Approximate values from a learned model for materials that may not exist (not first-principles results)

compound  method  result
C2/c Al2Ge2O7(11-1) on P42/nmc ZrO2(100), fit 2  ML-r²SCAN+rVV10 with HSE06 band edges  Ev(Al₂Ge₂O₇) - Ev(ZrO₂) -0.31 eV
cubic AlAs (110)/β-ZrMo₂O₈ (201̄)  ML-r²SCAN+rVV10 with HSE06 band edges  Ev(AlAs) - Ev(ZrMo₂O₈) 3.17 eV
Fd-3m La2Zr2O7(110) on Pcca BiGaO3(010)  ML-r²SCAN+rVV10 with HSE06 band edges  Ev(La₂Zr₂O₇) - Ev(BiGaO₃) -1.04 eV
anticotunnite Cs₂S (001)/tetragonal ZnGeP₂ (100)  ML-r²SCAN+rVV10 with HSE06 band edges  Ev(Cs₂S) - Ev(ZnGeP₂) -0.63 eV
tetragonal SnO₂ (100)/tetragonal CuGaS₂ (110), lattice match 2  ML-r²SCAN+rVV10 with HSE06 band edges  Ev(SnO₂) - Ev(CuGaS₂) -2.60 eV
Pbca PdS2(001) on R-3c Ba3W2O9(01-12)  ML-r²SCAN+rVV10 with HSE06 band edges  Ev(PdS₂) - Ev(Ba₃W₂O₉) 2.17 eV
cubic Mg₂Ge (110)/trigonal BeF₂ (101̄0)  ML-r²SCAN+rVV10 with HSE06 band edges  Ev(Mg₂Ge) - Ev(BeF₂) 7.04 eV
cubic Rb₂S (111)/tetragonal SnO₂ (100), lattice match 2  ML-r²SCAN+rVV10 with HSE06 band edges  Ev(Rb₂S) - Ev(SnO₂) 3.02 eV
orthorhombic LaOS (201)/monoclinic La₂Si₂O₇ (011)  ML-r²SCAN+rVV10 with HSE06 band edges  Ev(LaOS) - Ev(La₂Si₂O₇) 2.36 eV
cubic KMgF₃ (100)/cubic SiGe (110), lattice match 2  ML-r²SCAN+rVV10 with HSE06 band edges  Ev(KMgF₃) - Ev(SiGe) -4.61 eV
chalcopyrite MgGeAs₂ (001)/B3 BeTe (110)  ML-r²SCAN+rVV10 with HSE06 band edges  Ev(MgGeAs₂) - Ev(BeTe) 0.14 eV
orthorhombic Sc₂Se₃ (001)/cubic KHgF₃ (110)  ML-r²SCAN+rVV10 with HSE06 band edges  Ev(Sc₂Se₃) - Ev(KHgF₃) 1.73 eV
pyrite-type PtAs₂ (100)/TiO₂ (112) [I4₁/amd]  ML-r²SCAN+rVV10 with HSE06 band edges  Ev(PtAs₂) - Ev(TiO₂) 2.82 eV
orthorhombic GeS (001)/trigonal GeO₂ (101̄0)  ML-r²SCAN+rVV10 with HSE06 band edges  Ev(GeS) - Ev(GeO₂) 3.48 eV
orthorhombic RbO (001)/hexagonal GaS (0001)  ML-r²SCAN+rVV10 with HSE06 band edges  Ev(RbO) - Ev(GaS) 1.28 eV
hexagonal MoS₂ (0001)/tetragonal AlInP₂ (100) [zincblende (110)]  ML-r²SCAN+rVV10 with HSE06 band edges  Ev(MoS₂) - Ev(AlInP₂) 0.12 eV